Within ML-r²SCAN+rVV10, ScHf3N5 (C2) is found to have a formation energy from the elements of -2.00 eV per atom.

a-Ti-Y-O (cation ratio Ti:Y = 87:13) was studied in ML-DFT (r2SCAN) (remark: a learned potential made the glass), where its static dielectric constant equals 30.4.

an In$_{0.25}$Al$_{0.75}$As$_{0.25}$P$_{0.75}$/SiSn (Sn content 3.125%) heterostructure, (001) orientation, at the in-plane lattice constant of GaAs was studied in ML-HSE06 + spin-orbit coupling (remark: this method failed a lab check), where its VBO (In$_{0.25}$Al$_{0.75}$As$_{0.25}$P$_{0.75}$ − Si$_{0.96875}$Sn$_{0.03125}$) equals -0.61 eV.

Co5RuGa6 (Cmmm) was studied in ML-DFT (r2SCAN), where its bulk modulus K equals 184 GPa.

Within ML-hybrid DFT (HSE06), substitutional Sb on the Sn site in Pa$_{2}$SnS$_{6}$ (C2/c) (remark: further charges may be stable) is found to have a (1+/0) charge transition level above the VBM of 1.49 eV.

Within an ML model of a dielectric-dependent hybrid + spin-orbit coupling, a β-Al$_{0.75}$In$_{0.25}$GaO$_{3}$/β-(Al$_{0.625}$Ga$_{0.375}$)$_{2}$O$_{3}$ heterostructure, (001) orientation, at the in-plane lattice constant of β-Ga$_{2}$O$_{3}$ (remark: this method failed a lab check) is found to have a CBO (β-Al$_{1.25}$Ga$_{0.75}$O$_{3}$ − β-Al$_{0.75}$In$_{0.25}$GaO$_{3}$) of 0.65 eV.

a-Pb$_{32.6}$Al$_{10.6}$Ti$_{2.8}$O$_{54}$ was studied in ML-r²SCAN+rVV10 (remark: a learned potential made the glass), where its E$_{form}$ equals -1.87 eV per atom.

Within ML-DFT (r2SCAN), SmRhIn (P-62m) (remark: 4f levels left out) is found to have an estimated bandgap energy of 0.00 eV.